{"compound": "orthorhombic Al4Ge3(100) slab", "space_group": "#38", "method": "an ML model of the study of adsorption in HSE06 (starting from r²SCAN's structures)", "adsorption energy of CH3 by HSE06 [eV]": 0.2}
{"compound": "Zr4Ga5", "space_group": "I4/m", "system": "(001) surface", "method": "ML-RPBE", "adsorption energy of H by RPBE [eV]": -0.2}
{"compound": "monoclinic Pt2GeAsSe2(001) slab", "space_group": "#4", "method": "an ML model of the study of adsorption in HSE06+D4 (starting from r²SCAN's structures)", "adsorption energy of CO by HSE06+D4 [eV]": -0.7}
{"compound": "trigonal LaNi5Pt42(0001) slab", "space_group": "#164", "method": "an ML model of the study of adsorption in HSE06+D4 (starting from r²SCAN's structures)", "adsorption energy of OH by HSE06+D4 [eV]": 0.0}
{"compound": "hexagonal BeReN2(10-10) slab", "space_group": "#186", "method": "ML-DFT-r2SCAN", "adsorption energy of O by r2SCAN [eV]": -1.1}
{"compound": "rhombohedral TiP(0001) slab", "space_group": "#166", "method": "ML-RPBE", "adsorption energy of CH3 by RPBE [eV]": 0.1}
{"compound": "hexagonal LiVO2(0001) slab", "space_group": "#194", "method": "ML-RPBE", "adsorption energy of H by RPBE [eV]": 0.6}
{"compound": "monoclinic Th2Si3PbC6(11-1) slab", "space_group": "#15", "method": "ML-DFT-r2SCAN", "adsorption energy of H by r2SCAN [eV]": -0.9}
{"compound": "orthorhombic HfGe2(012) slab", "space_group": "#70", "method": "ML-DFT-r2SCAN", "adsorption energy of O by r2SCAN [eV]": -1.6}
{"compound": "orthorhombic Ni6GaGe(012) slab", "space_group": "#69", "method": "ML-BEEF-vdW, on RPBE's structures", "adsorption energy of OH by BEEF-vdW [eV]": -0.1}
{"compound": "Ba12Mg2ZrP8Te4", "space_group": "P2", "system": "(100) surface", "method": "an ML model of the study of adsorption in HSE06+D4 (starting from r²SCAN+rVV10's structures)", "adsorption energy of S by HSE06+D4 [eV]": -1.6}
{"compound": "triclinic PbLaSn2SiP3S12(11-1) slab", "space_group": "#1", "method": "an ML model of the study of adsorption in HSE06+D4 (starting from r²SCAN+rVV10's structures)", "adsorption energy of CO by HSE06+D4 [eV]": -0.4}